Learned estimates of DFT results.

Pt(111)/TiSi(001) interface | ML-r2SCAN+rVV10 (remark: this method failed a lab check) | wetting angle 0 deg
Rh(111)/CoSi(110) interface | ML-r2SCAN+rVV10 (remark: this method failed a lab check) | wetting angle 52 deg
Re(0001) on SrF2(111) (fluorite structure) | ML-r2SCAN+rVV10 (remark: this method failed a lab check) | wetting angle 146 deg
In(101)/TaB(101) interface | ML-r2SCAN+rVV10 (remark: this method failed a lab check) | wetting angle 0 deg
Rh(111) on CaZrO3(001) (orthorhombic perovskite structure) | ML-r2SCAN+rVV10 (remark: this method failed a lab check) | wetting angle 115 deg
Ag(001)/Si-terminated La2SiO5(010) interface | ML-r2SCAN+rVV10 (remark: this method failed a lab check) | wetting angle 119 deg
Ir(001)/Pt2Si(112) interface | ML-r2SCAN+rVV10 (remark: this method failed a lab check) | wetting angle 79 deg
Cu3Au(111)/MoSi2(110) interface | ML-r2SCAN+rVV10 (remark: this method failed a lab check) | wetting angle 35 deg
W(110) on BaSO4(001) (baryte structure) | ML-r2SCAN+rVV10 (remark: this method failed a lab check) | wetting angle 147 deg
Na(110)/rutile-structured TiO2(100) interface | ML-r2SCAN+rVV10 (remark: this method failed a lab check) | wetting angle 4 deg
Co(0001)/CoSi(001) interface | ML-r2SCAN+rVV10 (remark: this method failed a lab check) | wetting angle 61 deg
Al3Sc(111)/tetragonal zirconia-structured ZrO2(101) interface | ML-r2SCAN+rVV10 (remark: this method failed a lab check) | wetting angle 101 deg